Learned estimates of DFT results for materials that may not exist (not calculations).

crystal, space group, system, method, result
Mg4CdTe5, Ama2, -, ML-r2SCAN+rVV10, B_0 38.0 GPa
PbPt₂Te₂, #139, (101) face, ML-r2SCAN meta-GGA, workfunction 4.37 eV
Hf₇Mg₅O₂₉S₁₁, #160, -, ML-r2SCAN and r2SCAN+rVV10, static dielectric constant 8.9
Mn₄YZn₈, #139, -, "ML-r2SCAN, quasi-harmonic to first order", mean linear thermal expansion coefficient at 300 K from r2SCAN 17.3 ×10⁻⁶ K⁻¹